GaAs/Al0.625Ga0.375As0.5P0.5 on GaAs0.375P0.625(001)
functional: ML-HSE06 + SOC
remark: this method failed a lab check
conduction band step from GaAs to Al₀.₆₂₅Ga₀.₃₇₅As₀.₅P₀.₅: -0.14 eV

Si0.875Ge0.125/In0.0625Al0.0625Ga0.875As on Si0.25Ge0.75(001)
functional: ML-HSE06 + SOC
remark: this method failed a lab check
conduction band step from Si₀.₈₇₅Ge₀.₁₂₅ to In₀.₀₆₂₅Al₀.₀₆₂₅Ga₀.₈₇₅As: 0.52 eV

In0.0625Al0.6875Ga0.25Sb/GaSb on GaSb(001)
functional: ML-HSE06 + SOC
remark: this method failed a lab check
conduction band step from In₀.₀₆₂₅Al₀.₆₈₇₅Ga₀.₂₅Sb to GaSb: -0.44 eV

In0.0625Al0.9375Sb/In0.5Ga0.5P0.5Sb0.5 on GaSb(110)
functional: ML-HSE06 + SOC
remark: this method failed a lab check
conduction band step from In₀.₀₆₂₅Al₀.₉₃₇₅Sb to In₀.₅Ga₀.₅P₀.₅Sb₀.₅: -0.86 eV

interface of GaAs₀.₃₁₂₅P₀.₆₈₇₅ with Al₀.₁₂₅Ga₀.₈₇₅As₀.₆₂₅P₀.₃₇₅ on In₀.₁₈₇₅Ga₀.₈₁₂₅P(001)
functional: ML-HSE06 + SOC
remark: this method failed a lab check
conduction band step from GaAs₀.₃₁₂₅P₀.₆₈₇₅ to Al₀.₁₂₅Ga₀.₈₇₅As₀.₆₂₅P₀.₃₇₅: 0.01 eV

interface of In₀.₀₆₂₅Ga₀.₉₃₇₅As₀.₈₁₂₅P₀.₁₈₇₅ with Al₀.₅Ga₀.₅As₀.₉₃₇₅P₀.₀₆₂₅ on GaAs(110)
functional: ML-HSE06 + SOC
remark: this method failed a lab check
conduction band step from In₀.₀₆₂₅Ga₀.₉₃₇₅As₀.₈₁₂₅P₀.₁₈₇₅ to Al₀.₅Ga₀.₅As₀.₉₃₇₅P₀.₀₆₂₅: 0.33 eV

interface of AlAs₀.₄₃₇₅P₀.₅₆₂₅ with In₀.₀₆₂₅Al₀.₉₃₇₅As on GaAs(001)
functional: ML-HSE06 + SOC
remark: this method failed a lab check
conduction band step from AlAs₀.₄₃₇₅P₀.₅₆₂₅ to In₀.₀₆₂₅Al₀.₉₃₇₅As: 0.29 eV

In0.1875Al0.8125As0.25Sb0.75/GaSb on InP(001)
functional: ML-HSE06 + SOC
remark: this method failed a lab check
conduction band step from In₀.₁₈₇₅Al₀.₈₁₂₅As₀.₂₅Sb₀.₇₅ to GaSb: 0.01 eV

interface of In₀.₃₇₅Al₀.₆₂₅As with AlSb on GaSb(001)
functional: ML-HSE06 + SOC
remark: this method failed a lab check
conduction band step from In₀.₃₇₅Al₀.₆₂₅As to AlSb: 0.68 eV

interface of In₀.₅₆₂₅Ga₀.₄₃₇₅As₀.₃₁₂₅P₀.₆₈₇₅ with Al₀.₀₆₂₅Ga₀.₉₃₇₅As on Ge(001)
functional: ML-HSE06 + SOC
remark: this method failed a lab check
conduction band step from In₀.₅₆₂₅Ga₀.₄₃₇₅As₀.₃₁₂₅P₀.₆₈₇₅ to Al₀.₀₆₂₅Ga₀.₉₃₇₅As: 0.07 eV

In0.6875Ga0.3125As/AlAs0.75Sb0.25 on InP(001)
functional: ML-HSE06 + SOC
remark: this method failed a lab check
conduction band step from In₀.₆₈₇₅Ga₀.₃₁₂₅As to AlAs₀.₇₅Sb₀.₂₅: 0.82 eV

interface of CdS₀.₆₈₇₅Se₀.₀₆₂₅Te₀.₂₅ with AlP₀.₈₁₂₅Sb₀.₁₈₇₅ on InAs₀.₁₈₇₅P₀.₈₁₂₅(001)
functional: ML-HSE06 + SOC
remark: this method failed a lab check
conduction band step from CdS₀.₆₈₇₅Se₀.₀₆₂₅Te₀.₂₅ to AlP₀.₈₁₂₅Sb₀.₁₈₇₅: 0.38 eV

interface of In₀.₉₃₇₅Ga₀.₀₆₂₅As with Al₀.₁₈₇₅Ga₀.₈₁₂₅As₀.₂₅P₀.₇₅ on GaSb(001)
functional: ML-HSE06 + SOC
remark: this method failed a lab check
conduction band step from In₀.₉₃₇₅Ga₀.₀₆₂₅As to Al₀.₁₈₇₅Ga₀.₈₁₂₅As₀.₂₅P₀.₇₅: 0.46 eV

interface of In₀.₆₈₇₅Ga₀.₃₁₂₅As₀.₅P₀.₅ with GaAs₀.₃₁₂₅Sb₀.₆₈₇₅ on InP(001)
functional: ML-HSE06 + SOC
remark: this method failed a lab check
conduction band step from In₀.₆₈₇₅Ga₀.₃₁₂₅As₀.₅P₀.₅ to GaAs₀.₃₁₂₅Sb₀.₆₈₇₅: 0.42 eV

interface of In₀.₃₁₂₅Ga₀.₆₈₇₅As with ZnS₀.₂₅Te₀.₇₅ on GaAs(001)
functional: ML-HSE06 + SOC
remark: this method failed a lab check
conduction band step from In₀.₃₁₂₅Ga₀.₆₈₇₅As to ZnS₀.₂₅Te₀.₇₅: 0.81 eV

interface of In₀.₄₃₇₅Ga₀.₅₆₂₅Sb with InSb on AlSb(001)
functional: ML-HSE06 + SOC
remark: this method failed a lab check
conduction band step from In₀.₄₃₇₅Ga₀.₅₆₂₅Sb to InSb: 0.00 eV

Si0.21875Ge0.78125/Si0.5Ge0.5 on Si0.40625Ge0.59375(001)
functional: ML-HSE06 + SOC
remark: this method failed a lab check
conduction band step from Si₀.₂₁₈₇₅Ge₀.₇₈₁₂₅ to Si₀.₅Ge₀.₅: -0.22 eV

InP/In0.0625Al0.9375As on InAs(110)
functional: ML-HSE06 + SOC
remark: this method failed a lab check
conduction band step from InP to In₀.₀₆₂₅Al₀.₉₃₇₅As: 0.52 eV

interface of Al₀.₁₂₅Ga₀.₈₇₅N with In₀.₂₅Al₀.₇₅N on AlN(0001)
functional: ML-HSE06 + SOC
remark: this method failed a lab check
conduction band step from Al₀.₁₂₅Ga₀.₈₇₅N to In₀.₂₅Al₀.₇₅N: -0.20 eV

interface of AlP with In₀.₆₂₅Al₀.₃₇₅As₀.₈₇₅Sb₀.₁₂₅ on GaSb(001)
functional: ML-HSE06 + SOC
remark: this method failed a lab check
conduction band step from AlP to In₀.₆₂₅Al₀.₃₇₅As₀.₈₇₅Sb₀.₁₂₅: 0.02 eV

interface of Zn₀.₇₅Mg₀.₂₅Se with Si₀.₅₉₃₇₅Ge₀.₄₀₆₂₅ on Si₀.₈₁₂₅Ge₀.₁₈₇₅(110)
functional: ML-HSE06 + SOC
remark: this method failed a lab check
conduction band step from Zn₀.₇₅Mg₀.₂₅Se to Si₀.₅₉₃₇₅Ge₀.₄₀₆₂₅: -0.15 eV

interface of In₀.₁₈₇₅Al₀.₈₁₂₅N with In₀.₁₂₅Al₀.₈₇₅N on Al₀.₁₈₇₅Ga₀.₈₁₂₅N(10−10)
functional: ML-HSE06 + SOC
remark: this method failed a lab check
conduction band step from In₀.₁₈₇₅Al₀.₈₁₂₅N to In₀.₁₂₅Al₀.₈₇₅N: 0.27 eV

InAs/In0.1875Al0.8125As0.125Sb0.875 on In0.25Ga0.75Sb(001)
functional: ML-HSE06 + SOC
remark: this method failed a lab check
conduction band step from InAs to In₀.₁₈₇₅Al₀.₈₁₂₅As₀.₁₂₅Sb₀.₈₇₅: 1.45 eV

InAs0.3125P0.6875/ZnSe on InP(001)
functional: ML-HSE06 + SOC
remark: this method failed a lab check
conduction band step from InAs₀.₃₁₂₅P₀.₆₈₇₅ to ZnSe: 0.45 eV

interface of MgSe with Al₀.₁₂₅Ga₀.₈₇₅As₀.₃₇₅Sb₀.₆₂₅ on InP(001)
functional: ML-HSE06 + SOC
remark: this method failed a lab check
conduction band step from MgSe to Al₀.₁₂₅Ga₀.₈₇₅As₀.₃₇₅Sb₀.₆₂₅: -0.28 eV

interface of InAs with In₀.₄₃₇₅Ga₀.₅₆₂₅As₀.₇₅Sb₀.₂₅ on In₀.₃₇₅Al₀.₆₂₅As(001)
functional: ML-HSE06 + SOC
remark: this method failed a lab check
conduction band step from InAs to In₀.₄₃₇₅Ga₀.₅₆₂₅As₀.₇₅Sb₀.₂₅: 0.30 eV

InAs/CdS on InP0.9375Sb0.0625(110)
functional: ML-HSE06 + SOC
remark: this method failed a lab check
conduction band step from InAs to CdS: 0.18 eV

interface of Si₀.₀₆₂₅Ge₀.₉₃₇₅ with Sn on Ge(110)
functional: ML-HSE06 + SOC
remark: this method failed a lab check
conduction band step from Si₀.₀₆₂₅Ge₀.₉₃₇₅ to Sn: -0.18 eV

interface of Si with In₀.₅Al₀.₅As₀.₇₅Sb₀.₂₅ on Si₀.₃₁₂₅Ge₀.₆₈₇₅(001)
functional: ML-HSE06 + SOC
remark: this method failed a lab check
conduction band step from Si to In₀.₅Al₀.₅As₀.₇₅Sb₀.₂₅: 0.59 eV

In0.75Al0.25As0.375Sb0.625/In0.5625Ga0.4375As on InP(001)
functional: ML-HSE06 + SOC
remark: this method failed a lab check
conduction band step from In₀.₇₅Al₀.₂₅As₀.₃₇₅Sb₀.₆₂₅ to In₀.₅₆₂₅Ga₀.₄₃₇₅As: -0.55 eV

interface of In₀.₁₂₅Ga₀.₈₇₅As₀.₆₈₇₅P₀.₃₁₂₅ with Ge on GaAs(001)
functional: ML-HSE06 + SOC
remark: this method failed a lab check
conduction band step from In₀.₁₂₅Ga₀.₈₇₅As₀.₆₈₇₅P₀.₃₁₂₅ to Ge: -0.04 eV

interface of Ge with In₀.₅Al₀.₃₁₂₅Ga₀.₁₈₇₅P on GaAs(110)
functional: ML-HSE06 + SOC
remark: this method failed a lab check
conduction band step from Ge to In₀.₅Al₀.₃₁₂₅Ga₀.₁₈₇₅P: 0.26 eV